# Predictions of a model fitted to DFT for possibly hypothetical materials (not calculations)

When amorphous Al88Mg12 oxide is calculated with ML-r2SCAN with HSE06's shift (remark: a learned potential made the glass; this method failed a lab check), the predicted Tauc optical gap is 5.34 eV.

When a-Te₀.₄₄Ge₀.₃₁Se₀.₂₅ is calculated with ML-r2SCAN with HSE06's shift (remark: a learned potential made the glass; this method failed a lab check), the predicted Tauc optical gap is 0.76 eV.

We ran ML-r2SCAN with HSE06's shift on amorphous Mg51Te28Si21 (remark: a learned potential made the glass; this method failed a lab check) and found that its predicted Tauc optical gap is 2.01 eV.

When amorphous Sb22Ge12Se63Te3 is calculated with ML-r2SCAN with HSE06's shift (remark: a learned potential made the glass; this method failed a lab check), the predicted Tauc optical gap is 1.50 eV.

When a-Se₀.₆₄As₀.₂₉Te₀.₀₇ is calculated with ML-r2SCAN with HSE06's shift (remark: a learned potential made the glass; this method failed a lab check), the predicted Tauc optical gap is 1.38 eV.

We ran ML-r2SCAN with HSE06's shift on a-Y₀.₄₈Pb₀.₂₉Ti₀.₂₃O₁.₄₇ (remark: a learned potential made the glass; this method failed a lab check) and found that its predicted Tauc optical gap is 3.49 eV.

We ran ML-r2SCAN with HSE06's shift on amorphous La49Hf43Al8 oxide (remark: a learned potential made the glass; this method failed a lab check) and found that its predicted Tauc optical gap is 5.45 eV.

We ran ML-r2SCAN with HSE06's shift on a-P₀.₅₈Al₀.₂₉Li₀.₁₃O₁.₉₅ (remark: a learned potential made the glass; this method failed a lab check) and found that its predicted Tauc optical gap is 7.42 eV.

When a-Te₀.₃₉As₀.₃₅Se₀.₂₆ is calculated with ML-r2SCAN with HSE06's shift (remark: a learned potential made the glass; this method failed a lab check), the predicted Tauc optical gap is 0.92 eV.

When a-Se₀.₇₂As₀.₂₃Te₀.₀₅ is calculated with ML-r2SCAN with HSE06's shift (remark: a learned potential made the glass; this method failed a lab check), the predicted Tauc optical gap is 1.38 eV.

When amorphous Al76B20Ca4 oxide is calculated with ML-r2SCAN with HSE06's shift (remark: a learned potential made the glass; this method failed a lab check), the predicted Tauc optical gap is 5.97 eV.

When a-Ta₀.₆Y₀.₄O₂.₁ is calculated with ML-r2SCAN with HSE06's shift (remark: a learned potential made the glass; this method failed a lab check), the predicted Tauc optical gap is 4.89 eV.

We ran ML-r2SCAN with HSE06's shift on amorphous Sb29Se47S24 (remark: a learned potential made the glass; this method failed a lab check) and found that its predicted Tauc optical gap is 1.31 eV.

We ran ML-r2SCAN with HSE06's shift on amorphous In10Hf75Ga15 (remark: a learned potential made the glass; this method failed a lab check) and found that its predicted Tauc optical gap is 2.57 eV.

We ran ML-r2SCAN with HSE06's shift on a-Y₀.₇₄La₀.₂₆O₁.₅ (remark: a learned potential made the glass; this method failed a lab check) and found that its predicted Tauc optical gap is 5.14 eV.

When amorphous Zr58Hf32Si10 oxide is calculated with ML-r2SCAN with HSE06's shift (remark: a learned potential made the glass; this method failed a lab check), the predicted Tauc optical gap is 5.24 eV.

We ran ML-r2SCAN with HSE06's shift on amorphous Si61Nb28Y11 oxide (remark: a learned potential made the glass; this method failed a lab check) and found that its predicted Tauc optical gap is 4.73 eV.

When amorphous Al60Se34Na6 oxynitride with 34% N is calculated with ML-r2SCAN with HSE06's shift (remark: a learned potential made the glass; this method failed a lab check), the predicted Tauc optical gap is 3.97 eV.

We ran ML-r2SCAN with HSE06's shift on amorphous Cu72Si28 oxide (remark: a learned potential made the glass; this method failed a lab check) and found that its predicted Tauc optical gap is 3.66 eV.

When a-Si₀.₃₆Te₀.₃₅In₀.₁₉Ge₀.₁ is calculated with ML-r2SCAN with HSE06's shift (remark: a learned potential made the glass; this method failed a lab check), the predicted Tauc optical gap is 0.55 eV.

We ran ML-r2SCAN with HSE06's shift on a-Ge₀.₆₃S₀.₂Ga₀.₁₇ (remark: a learned potential made the glass; this method failed a lab check) and found that its predicted Tauc optical gap is 0.68 eV.

We ran ML-r2SCAN with HSE06's shift on a-Bi₀.₅₁Ta₀.₄₉O₁.₉₉ (remark: a learned potential made the glass; this method failed a lab check) and found that its predicted Tauc optical gap is 3.95 eV.

When amorphous Si76B24 oxynitride with 64% N is calculated with ML-r2SCAN with HSE06's shift (remark: a learned potential made the glass; this method failed a lab check), the predicted Tauc optical gap is 4.78 eV.

When amorphous Si96Ni4 oxynitride with 77% N is calculated with ML-r2SCAN with HSE06's shift (remark: a learned potential made the glass; this method failed a lab check), the predicted Tauc optical gap is 4.21 eV.